At the ML-r²SCAN with HSE06 band edges level, N on O's site in YVO4 (I41/amd) (in the growth that favours it most) (remark: further charges may be stable) shows a formation energy ΔE_f with the Fermi level at the center of the bandgap of 2.95 eV.

According to ML-r²SCAN with HSE06 band edges, a substitutional potassium impurity at the barium site in barium fluoride (Fm3̄m) (in the growth limit that most favours this defect) (remark: further charges may be stable) has a formation energy ΔE_f with the Fermi level at the center of the bandgap of -1.50 eV.

According to ML-r²SCAN with HSE06 band edges, a substitutional samarium impurity at the uranium site in cesium rubidium uranium oxide CsRbUO₄ (I4mm) (in the growth limit that most favours this defect) (remark: further charges may be stable) has a formation energy ΔE_f with the Fermi level at the center of the bandgap of 2.11 eV.

At the ML-r²SCAN+rVV10 with HSE06 band edges level, a gallium-on-strontium antisite defect in strontium indium gallium arsenide Sr₃In₄Ga₂As₆ (P2/m) (in the growth limit that most favours this defect) (remark: further charges may be stable) shows a formation energy ΔE_f with the Fermi level at the center of the bandgap of 1.12 eV.

According to an ML model of the study of a defect (r²SCAN+rVV10, against HSE06's band edges), the copper interstitial in B₂C₁₈O₄F₁₂ (P2₁/c) (remark: further charges may be stable) has a defect formation energy for a midgap Fermi level, minimized over the allowed atomic chemical potentials of 2.21 eV.

At the ML-r²SCAN with HSE06 band edges level, a substitutional magnesium impurity at the scandium site in scandium disilicate (C2/m) (in the growth limit that most favours this defect) (remark: further charges may be stable) shows a formation energy ΔE_f with the Fermi level at the center of the bandgap of -0.06 eV.

According to ML-r²SCAN with HSE06 band edges, a substitutional samarium impurity at the hafnium site in ordered Hf₀.₇₅Ti₀.₂₅O₂ (I4̄2m) (in the growth limit that most favours this defect) (remark: further charges may be stable) has a formation energy ΔE_f with the Fermi level at the center of the bandgap of 0.33 eV.

According to ML-r²SCAN with HSE06 band edges, interstitial Gd in GdVO4 (P2/c) (in the growth that favours it most) (remark: further charges may be stable) has a formation energy ΔE_f with the Fermi level at the center of the bandgap of 2.34 eV.